Surrogate-model predictions

the α-Ti3SiC2(0001)/H-phase Ti2AlN(0001) interface was studied in estimated r²SCAN+rVV10, where its work of separation equals 5.98 J/m².
the α-Co2Si(101)/rhombohedral RbSmS2(10-14) interface was studied in estimated r²SCAN+rVV10 (remark: this method failed a lab check: work of separation), where its work of separation equals 1.56 J/m².
Within estimated r²SCAN+rVV10, La(111) on a Ta2C(01−11) (anti-CdI2 type) substrate (remark: this method has passed no lab check, and failed one on pairs that react) is found to have a work of separation of 2.64 J/m².
Within estimated r²SCAN+rVV10, the cubic Nb3Pt(110)/hexagonal Mg(10-10) interface is found to have a work of separation of 3.07 J/m².
Within estimated r²SCAN+rVV10, the tetragonal ZrH2(101)/cubic VH2(111) interface is found to have a work of separation of 2.17 J/m².
Pm-3m KZnF3(100) on F-43m GaAs(100) was studied in estimated r²SCAN+rVV10, where its work of separation equals 0.86 J/m².
the cubic LaMg2(111)/α-Ta(111) interface was studied in estimated r²SCAN+rVV10, where its work of separation equals 2.73 J/m².
Within estimated r²SCAN+rVV10, the oP10-CrB4(100)/Cu3Au-type NbIr3(110) interface is found to have a work of separation of 5.03 J/m².
Im-3m Na(100) on Pm-3m MgAu(110) was studied in estimated r²SCAN+rVV10, where its work of separation equals 0.95 J/m².
the α-Ti3SiC2(0001)/hexagonal Hf5Si3(10-10) interface was studied in estimated r²SCAN+rVV10, where its work of separation equals 4.04 J/m².
Within estimated r²SCAN+rVV10, Na(110) on Y2SiO5(−111) (X2 oxyorthosilicate structure) (remark: this method failed a lab check: a work of adhesion's change between two substrates) is found to have a work of separation of 0.79 J/m².
Within estimated r²SCAN+rVV10, the cubic RuAl(110)/trigonal SiO2(10-11) interface (remark: this method failed a lab check: work of separation) is found to have a work of separation of 2.15 J/m².
Im-3m K(100) on P-3m1 SnS2(0001) was studied in estimated r²SCAN+rVV10 (remark: this method failed a lab check: work of separation), where its work of separation equals 0.96 J/m².
the trigonal Ni2In3(0001)/rhombohedral InSe(0001) interface was studied in estimated r²SCAN+rVV10 (remark: this method failed a lab check: work of separation), where its work of separation equals 0.38 J/m².
the cubic Ca(100)/orthorhombic Ca2Si(011) interface was studied in estimated r²SCAN+rVV10 (remark: this method failed a lab check: work of separation), where its work of separation equals 0.96 J/m².
the orthorhombic V2C(010)/tetragonal TeO2(101) interface was studied in estimated r²SCAN+rVV10 (remark: this method failed a lab check: work of separation), where its work of separation equals 3.62 J/m².